Learned estimates of DFT results for known or invented materials (not first-principles results).

Task: estimate the ML-r2SCAN result for Co6Cd4O12S [I-43m].
Answer: phonon free energy Fph(100 K) 59.9 meV per atom